Estimates from a network trained on simulations for known or invented materials.

When Mn6B2O9 (P-31m) is calculated with ML-hybrid DFT (HSE06), the estimated E_g is 3.67 eV.
We ran ML-DD-r²SCANH with spin-orbit coupling on NaLuInF7 (Pnma) and found that its estimated E_g is 10.54 eV.
We ran ML-hybrid DFT (HSE06) on Au3NbTe4 (P4/mmm) and found that its estimated E_g is 0.19 eV.
When Sr8Bi15NbO48 (P312) is calculated with ML-hybrid DFT (HSE06), the estimated E_g is 2.73 eV.